All values below are estimates from a machine-learned model of what the named method would give, not calculations or measurements. Some random noise has been added.

The surrogate r2SCAN value of the interfacial dopant segregation energy for the Sn_Si substitutional defect at the interface of Si(001) with an overlayer of amorphous Hf2La2O7 (remark: an idealized interface; a learned potential made the glass) is 0.15 eV.
Surrogate r2SCAN interfacial work of separation for the La(111)/Ti-ended TiB2(0001) (aluminium diboride structure) stack with a sheet density of 4.2e14 S atoms per cm² between the layers (remark: not checked against measurements): 2.1 J/m2.
In the case of an interstitial Na atom as a nearest neighbour of Cl at a site normally held by Se in ZnSe (F-43m), the binding energy (neutral pair relative to its separate neutral parts, positive if bound) from surrogate HSE06 is about 0.43 eV.
The segregation energy (minimum dopant energy over interface sites minus its energy within the semiconductor) for Mg on SiGe(001) with the Li_i defect at the interface (remark: an idealized interface), according to surrogate r2SCAN, is -1.1 eV.
Within surrogate HSE06, the neutral-interstitial binding energy for a single Nb interstitial held at a vacancy with three Se on neighbouring lattice sites in silicon comes to 1.58 eV.
The pair binding energy (energy of the isolated neutral defects minus that of the neutral pair) that surrogate HSE06 assigns to α-quartz SiO2 containing the Sb_Si substitutional defect and a single B interstitial as nearest neighbours is 4.39 eV.
Surrogate HSE06 predicts the pairing energy (isolated neutral defects minus neutral pair, positive if bound) for interstitial Ta adjacent to Al substituting for La in hexagonal La2O3 to be about 2.54 eV.
Surrogate r2SCAN puts the segregation energy (negative when the best interface site is more stable than a site inside the semiconductor) for the F interstitial placed at the Nb (bcc)-on-SiGe(110) interface (remark: an idealized interface) at about -1.78 eV.
If surrogate HSE06 is used for Ge (Fd-3m) containing the Ni interstitial attached to a complex of one vacancy and three Bi on adjoining lattice sites, the resulting incremental binding energy (separate cluster and interstitial minus the combined complex, all neutral) is about 1.3 eV.
Surrogate r2SCAN puts the segregation energy for the Ti_i defect at the Yb/Si(001) interface (remark: an idealized interface) at about -0.4 eV.
According to surrogate r2SCAN+rVV10, the film-substrate work of separation (including relaxation, with the impurity remaining on the surface where it is more stable) for polar orthorhombic hafnia-type HfO2(210) covered first with 7.9 Cl atoms per square nanometre and then with Nb(110) (remark: this method failed a lab check: a work of adhesion's change between two substrates) equals about 0.7 J/m2.
Next is an extra Co atom between lattice sites adjacent to the H interstitial in rhombohedral LaAlO3, where surrogate HSE06 puts the pair binding energy (neutral charge states, negative if unbound) at 0.69 eV.
Q: What is the surrogate HSE06 neutral-pair binding energy for an interstitial Mo atom in the first coordination shell of As substituting for P in zinc-blende InP? A: 1.0 eV.
We consider the nearest-neighbour configuration of the Mn_La substitutional defect and interstitial Sc in La2O3 (P-3m1), for which the surrogate HSE06 pairing energy (isolated neutral defects minus neutral pair, positive if bound) is 2.9 eV.
Using surrogate HSE06, we find that the pair binding energy for Ag at a site normally held by B adjacent to one vanadium atom in an interstitial position in BN (F-43m) (remark: all defects neutral) is 5.3 eV.
Surrogate HSE06 defect-pair binding energy (all species neutral, positive for attraction) for a defect pair in 4H-SiC with Ta occupying one Si site next to F at an interstitial site: 3.06 eV.
